Learned estimates of DFT results for materials that may not exist (not first-principles results)

- In<sub>2</sub>Cu<sub>2</sub>PdRu<sub>2</sub>Pt (Cm): ML-DFT-r2SCAN shear-wave speed c<sub>s</sub> 2.2 km s⁻¹
- AlPaZrO<sub>6</sub> (P-31c): ML-r2SCAN+U effective mass of conduction electrons within the a–b plane 20 m0
- Ag<sub>8</sub>Sn<sub>3</sub>Ge<sub>2</sub>Pt<sub>14</sub>Au<sub>21</sub> (P1): ML-DFT-r2SCAN ρλ along the worst axis 24 ×10⁻¹⁶ Ω m²
- P-6m2 MoP(10-10) on I4/mmm MoSi2(001): ML-r2SCAN+rVV10 closest atomic contact across the interface 2.2 Å
- Mn<sub>3</sub>Mo<sub>2</sub>O<sub>10</sub> (C2/m): ML-r2SCAN+rVV10 cohesive energy per atom 5.4 eV atom⁻¹
- Os2CoP3 (Cm): ML-DFT-r2SCAN mean atomic volume 13 A^3/atom
- I41/amd YSi2(103) on I41/amd Mo2N(001): ML-r2SCAN+rVV10 contact potential difference (CPD) 0.6 eV
- Ti<sub>2</sub>TaAu (P-3m1): ML-DFT-r2SCAN real part of the dielectric function at 633 nm -6
- NaLaGa<sub>4</sub>S<sub>8</sub> (Fddd), point defect N<sub>S</sub>, Δμ at the growth limit of lowest defect ΔH<sub>f</sub>: ML-r2SCAN with HSE06 band edges (remark: further charges may be stable) formation energy E<sub>f</sub> of the defect with charge 0 for a Fermi level at the top of the valence band 2.6 eV
- Mg5Mn5Au14 (C2/m): ML-DFT-r2SCAN Young's modulus 91 GPa
- La<sub>2</sub>PdRuSi<sub>4</sub> (Amm2): ML-DFT-r2SCAN Pugh's ratio B/G 2.1
- Cd5Ge4 (C2/m): ML-DFT-r2SCAN C66 21 GPa